Surrogate-model predictions

Pnma BaCeO3(001) grown on F-43m CuI(110)
functional: ML-estimated r²SCAN+rVV10
work of separation W_sep: 0.87 J/m2

I4/m Nb4N5(100) grown on Pm-3m LaPd3(100)
functional: ML-estimated r²SCAN+rVV10
work of separation W_sep: 2.32 J/m2

Mg(0001) on a MoN-ended MoN(11−20) (δ-MoN type) substrate
functional: ML-estimated r²SCAN+rVV10
remark: this method has passed no lab check, and failed one on pairs that react
work of separation W_sep: 2.35 J/m2

P4/mmm TiAlN2(001) [rock salt (100)] grown on Fd-3m Ge(111)
functional: ML-estimated r²SCAN+rVV10
remark: this method failed a lab check: work of separation
work of separation W_sep: 1.99 J/m2